Note: every value here is a machine-learned estimate of the named method's result; none was calculated or measured. Some random noise has been added.

Here the defect binding energy (pair and separate parts all uncharged, positive means bound) for an empty Ge lattice site immediately neighbouring a single Br atom replacing Ge in SiGe (F-43m) is given by ML-HSE06 as about 2.8 eV.
For a system consisting of Ti substituting for Sn paired with Sb substituting for O at nearest-neighbour distance in SnO2 (P42/mnm), the ML-HSE06 complex binding energy (sum of the two neutral formation energies minus that of the neutral pair) is -0.14 eV.
The ML-r2SCAN result for the interface segregation energy of an interstitial Mn atom at the plane of contact between Lu and SiGe(001) (remark: an idealized interface) is -1.97 eV.
For the Ni_Ga substitutional defect immediately neighbouring H at a site normally held by As in zinc-blende GaAs, we find the ML-HSE06 pair stabilization energy (energy saved by combining two neutral defects into a neutral complex) to be about 0.14 eV.
For reference, the ML-r2SCAN energy of segregation (dopant at the optimal interface site minus dopant in the semiconductor) for the O_i defect at the plane of contact between NiB (relaxed from COD 9008947) and Si(110) (remark: an idealized interface) is -1.05 eV.
ML-HSE06 | zinc-blende ZnSe with substitutional Zr on the Zn site sitting right next to the Re-on-Zn substitution (remark: all defects neutral) | defect-pair binding energy | 1.35 eV
The ML-HSE06 binding energy (separated minus paired, all defects neutral) for the 1NN complex of an added Al atom on top of the layer with Ag occupying one Te site in monolayer MoTe2 is 1.3 eV.
The predicted segregation energy per dopant atom for Mn at an interstitial site placed at the NbSi2 (CrSi2 type)-on-Ge(110) interface (remark: an idealized interface), using ML-r2SCAN, is -3.3 eV.
